Machine-learning estimates, not calculations

At the ML-estimated HSE06 level, a complex of one N atom in an interstitial position and one Al atom in place of a host Hf atom at nearest-neighbour separation in m-HfO2 shows a binding energy with pair and constituents neutral of 3.05 eV.